Machine-learning estimates (not calculations).

We ran ML-r2SCAN with HSE06 band edges on Si on Al's site in Al7BP8 (Cm) (in the growth that favours it most) (remark: further charges may be stable) and found that its energy of defect formation with the Fermi level at the gap centre is -0.01 eV.

We ran ML-DFT-r2SCAN on a film of Ti<sub>3</sub>Ni on a-ZrO<sub>2</sub> (remark: a learned potential made the glass) and found that its unrelaxed work of adhesion is 4.27 J/m2.

We ran ML-DFT-r2SCAN on orthorhombic NbLi<sub>5</sub>O<sub>4</sub> (C222) and found that its optical permittivity ε<sub>opt</sub> is 4.64.

When amorphous Mg-H-C (35 at.% H and 26 at.% C, balance Mg, 1.436 g/cm3) is calculated with ML-r2SCAN+rVV10 (remark: a learned potential made the glass), the modulus of elasticity is 44.4 GPa.

We ran ML-DFT-r2SCAN on rhombohedral YKS<sub>2</sub> (R-3m) and found that its optical permittivity ε<sub>opt</sub> is 4.45.

We ran ML-r2SCAN+rVV10 on tetragonal LiOH (001)/triclinic HfZrO<sub>4</sub> (001) [baddeleyite (001)] (remark: this method failed a lab check) and found that its ideal work of separation is 0.87 J/m2.

When the Si<sub>1−x</sub>Ge<sub>x</sub> (x = 0.90625)/In<sub>0.4375</sub>Al<sub>0.0625</sub>Ga<sub>0.5</sub>As interface, (001) orientation, at the in-plane lattice constant of In<sub>0.375</sub>Al<sub>0.625</sub>As is calculated with ML-HSE06 with spin–orbit coupling (remark: this method failed a lab check), the CBO (In<sub>0.4375</sub>Al<sub>0.0625</sub>Ga<sub>0.5</sub>As − Si<sub>0.09375</sub>Ge<sub>0.90625</sub>) is -0.10 eV.

When a dilute Ni solute in cubic molybdenum (Mo) (Im-3m) is calculated with ML-DFT-r2SCAN, the solution energy referenced to the solute's elemental chemical potential is 0.87 eV.

We ran ML-r2SCAN with HSE06 band edges on Zr<sub>2</sub>Cu on a 6H-SiC (0001) substrate (remark: this method failed a lab check) and found that its n-SBH is 0.95 eV.

We ran ML-DFT-r2SCAN on BiGaO3 (Pna21) and found that its mean linear CTE at 300 K is 9.5 10⁻⁶/K.

When N on S's site in TbSF (P4/nmm) is calculated with ML-r2SCAN with HSE06 band edges (remark: further charges may be stable; 4f levels left out), the (+/0) thermodynamic transition level above the valence band edge is 0.65 eV.

When a cubic AlP (110)/tetragonal ZnSiAs<sub>2</sub> (110) heterostructure is calculated with ML-r2SCAN+rVV10 with HSE06 band edges, the VBO (AlP − ZnSiAs<sub>2</sub>) is -1.06 eV.